# Values estimated by a neural network for real and hypothetical materials

ML-r2SCAN meta-GGA predicts that amorphous Ta59P23Hf18 (remark: a learned potential made the glass; the modulus is about 15% above a fully relaxed glass's) has a Young's modulus of 173 GPa.
ML-r2SCAN+rVV10 gives glassy NbScOx (Nb:Sc = 61:39) (remark: a learned potential made the glass) a Young's modulus of 94 GPa.
ML-r2SCAN+rVV10 gives glassy Sc-La-Al-O-N (cation ratio Sc:La:Al = 72:16:12, N/(N+O) = 0.07) (remark: a learned potential made the glass) a Young's modulus of 124 GPa.
ML-r2SCAN+rVV10 gives glassy Al-B-O-N (cation ratio Al:B = 93:7, N/(N+O) = 0.08) (remark: a learned potential made the glass) a Young's modulus of 164 GPa.